Approximate values from a learned model for materials that may not exist:

When monoclinic CsRb$_{2}$Li$_{3}$Sn$_{3}$O$_{6}$ (space group P2$_{1}$) is calculated with ML-DFT-HSE06, the predicted VBM–CBM gap is 2.89 eV.
When monoclinic K$_{3}$LiNp$_{2}$Te$_{6}$ (space group C2/m) is calculated with ML-DFT-HSE06, the predicted VBM–CBM gap is 1.55 eV.
When triclinic BaTaV$_{2}$O$_{8}$ (space group P1) is calculated with ML-DFT-HSE06, the predicted VBM–CBM gap is 1.81 eV.
We ran ML-GW (G0W0 from r2SCAN) on Ag2GeS3 (space group P21/c) and found that its predicted VBM–CBM gap is 1.97 eV.
We ran ML-G0W0 with spin-orbit coupling on monoclinic Sr$_{6}$Bi$_{2}$SbP (space group P2$_{1}$/c) and found that its predicted VBM–CBM gap is 1.22 eV.
When monoclinic La$_{5}$Pt$_{2}$ (space group C2/c) is calculated with ML-DFT-HSE06, the predicted VBM–CBM gap is 0.00 eV.
When cubic Pb$_{2}$LuAl$_{3}$O$_{8}$ (space group Pn$\bar{3}$m) is calculated with ML-DFT-HSE06, the predicted VBM–CBM gap is 4.17 eV.
When monoclinic Tl$_{4}$As$_{2}$H$_{2}$IBrF$_{2}$ (space group P2$_{1}$) is calculated with ML-DFT-HSE06, the predicted VBM–CBM gap is 1.91 eV.
We ran ML-DFT-HSE06 on monoclinic BiIn$_{2}$O$_{3}$F$_{3}$ (space group P2/c) and found that its predicted VBM–CBM gap is 3.49 eV.
When rhombohedral Al$_{4}$AsSb$_{3}$ (space group R3m) is calculated with ML-DFT-HSE06, the predicted VBM–CBM gap is 1.18 eV.
When monoclinic PtSbPS$_{4}$ (space group C2/m) is calculated with ML-DFT-HSE06, the predicted VBM–CBM gap is 1.42 eV.
When orthorhombic SrHo$_{2}$S$_{4}$ (space group Pnma) is calculated with ML-DFT-HSE06 (remark: 4f levels left out), the predicted VBM–CBM gap is 2.68 eV.